ML estimates (not simulated directly)

At the ML-r2SCAN level, a neutral Cd vacancy in CdSe2O5 [P21/c] (Cd-rich) shows a defect formation energy of 6.12 eV.

According to an ML model of a dielectric-dependent hybrid+SOC, Sr0.5Pb0.5Ti0.75Ge0.25O3/Sr0.5Pb0.5Sn0.75Ge0.25O3 on YInO3(001) (remark: this method failed a lab check) has a hole barrier from the first layer into the second of 0.37 eV.

At the ML-r2SCAN with HSE06 band edges level, a Tb(Hg) center in Ag2HgGeS4 [Pmn2_1] (remark: further charges may be stable; 4f levels left out) shows a transition level above valence band (+1/0) of 1.31 eV.

According to ML-r2SCAN, TbPd2Ge [Pnma] has a mean linear thermal expansion at 300 K of 12.3 ppm/K.

At the ML-r2SCAN level, the RbHf6N8(001) surface [P2/m] shows a work function of 1.84 eV.

According to ML-r2SCAN+rVV10, the PdH2TeO6(010) surface [P1] has an ionization energy of 7.50 eV.

According to ML-r2SCAN+rVV10, melt-quenched amorphous Ge17Si11As6Se66 (remark: a learned potential made the glass) has a density of 3.85 g/cm³.

At the ML-r2SCAN+rVV10 level, the IrTe2/ML GaS junction shows a unrelaxed work of separation of 0.24 J/m².

At the ML-r2SCAN with HSE06 band edges level, a P(Se) center in Ag3AsSe4 [I4_1/a] (at the chemical potential limit most favorable to the defect) (remark: further charges may be stable) shows a formation energy with Fermi level in mid gap of 1.99 eV.

At the ML-HSE06 level, the La3SbO3(100) surface [C2/m] (from the bulk band edges) shows an ionization energy of 2.44 eV.

According to ML-r2SCAN+rVV10 with HSE06 band edges, hexagonal NbN(10-10) on top of rhombohedral RbNdSe2(10-14) (remark: this method failed a lab check; 4f levels left out) has an electron barrier of 1.81 eV.

At the ML-HSE06 level, a Gd(Mg) center in CdMg4Te4S [Cm] (remark: further charges may be stable; 4f levels left out) shows a transition level above valence band (+1/0) of 2.56 eV.

According to ML-r2SCAN+rVV10, MnCoAl [P-62m] has a predicted band gap of 0.00 eV.

At the ML-HSE06 level, the FeAlO3(001) surface [Pnma] (from the bulk band edges) shows an ionization energy of 7.47 eV.

At the ML-r2SCAN level, InSn2Cl5 [R3] shows an electronic permittivity by r2SCAN of 4.35.

At the ML-r2SCAN level, the (310) surface of Sc12Co6Ge [Im-3] shows a work function of 3.29 eV.

According to an ML model of a dielectric-dependent hybrid+SOC, BaTiO3/PbZrO3 on LaScO3(001) (remark: this method failed a lab check) has a hole barrier from the first layer into the second of -0.51 eV.

At the ML-r2SCAN level, the (001) surface of TaGeBi3IrO11 [I-42m] (from the bulk band edges) shows an ionization energy of 4.84 eV.

According to ML-r2SCAN, K3ScNb2S8 [P-3m1] has an electronic permittivity by r2SCAN of 4.82.

According to ML-r2SCAN, the (103) surface of Ni4RuGa5 [P4/mmm] has a work function of 4.77 eV.

According to ML-r2SCAN, the La6IrO12(0001) surface [R-3] (from the bulk band edges) has an ionization energy of 5.35 eV.

According to ML-r2SCAN+rVV10, Nb2TeSeS4 [P4/m] has a plasma frequency of 2.46 eV.

According to ML-r2SCAN+rVV10, melt-quenched amorphous (TiO2)0.78(Nb2O5)0.14(La2O3)0.079 (remark: a learned potential made the glass) has a Young's modulus of 105 GPa.

According to ML-r2SCAN+rVV10 with HSE06 band edges, bcc Nb(110) on top of tetragonal SnO2(101) (remark: this method failed a lab check) has an electron barrier of -0.32 eV.